1. Na₅C₄S₂ [P-3m1, No. 164]: ML-r2SCAN net spin moment 0.000 μB per atom
2. Ni₆Rh₉Se₃S₂ [I-4, No. 82]: ML-r2SCAN DOS at E_F 0.72 per eV per atom
3. Hf₂ScIn₆CuRh₂ [Pmmm, No. 47]: ML-r2SCAN average speed of sound 2.51 km/s
4. CaPdAuSi₂ [P4mm, No. 99]: ML-r2SCAN transverse sound velocity 2.28 km/s
5. Sr₂Zn₅Ge₈O₂₂F₂ [C2/m, No. 12]: ML-r²SCAN shifted to the HSE06 gap predicted absorption onset relative to the band gap 0.600 eV
6. Cu3VTe2Mn2 [P-1], at 300 K: ML-r2SCAN anharmonic linewidth/frequency (heat-capacity-weighted, %) 3.57
7. GdAgTe₂ [P3m1, No. 156]: ML-HSE06 index of refraction (n) 2.88
8. Al₅Co₂Ni₃Pd₃₀ [Fm-3m, No. 225]: ML-r2SCAN net spin moment 0.205 μB per atom
9. P₃H₅Si₇O₅ [P2₁, No. 4]: ML-r²SCAN+rVV10 hole mass parallel to the c-axis 3.6 m_e
10. Te6Mo13Se11 [P212121], neutral Mo vacancy, Mo-rich: ML-r2SCAN change in total magnetization 0.01 μ_B
11. Au₂S₃ [P-3, No. 147]: ML-r2SCAN predicted smallest valence-to-conduction band separation at the same k-point 0.93 eV
12. K₄Na₂SI₂O [Fm-3m, No. 225]: ML-r2SCAN density-of-states mass of conduction electrons 0.33 m_e
13. Au₄In₃Al [P4/mmm, No. 123]: ML-r2SCAN ε″ (interband, 1 eV) 43.6
14. LaZrPdF₉ [P2₁, No. 4]: ML-r2SCAN r2SCAN E_g w/o SOC 2.39 eV
15. SnNiPdSc [F-43m]: ML-r2SCAN LSPR quality factor −ε′/ε″ (λ = 633 nm) 0.07
16. UMgSb [P4/nmm]: ML-r²SCAN+rVV10 Pugh's ratio B/G 1.75
17. Sr₃GeAl₄ [Pmmn, No. 59]: ML-r2SCAN figure of merit ρλ along the optimal transport axis 27.2 ×10⁻¹⁶ Ω m²
18. NbPt₆Cu₅ [Cmmm, No. 65]: ML-r2SCAN highest spin moment in any atom-centred sphere 0.30 μ_B
19. Pr3Ni13B2 [P6/mmm]: ML-r2SCAN density ρ 8.52 g/cc
20. CdAlON [Pca2₁, No. 29], temperature: 300 K: ML-r2SCAN c-axis phonon thermal conductivity k_ph 13.9 W/m·K
21. Ti2Co2Pt [P4/mbm]: ML-r2SCAN 550 nm reflectance 55.7 %
22. Ag₂ZnSnS₄(103)/DyCl₃(010): ML-r²SCAN+rVV10 minimum interfacial distance 3.00 Å
23. Sr3ZnCuSb9Rh19 [P-6m2]: ML-r2SCAN width of the photon-energy range with hyperbolic dispersion 0.000 eV
24. YAg₂ScO₄ [P2/m, No. 10]: ML-r²SCAN shifted to the HSE06 gap absorption coefficient at 589 nm from direct transitions 0.0 per μm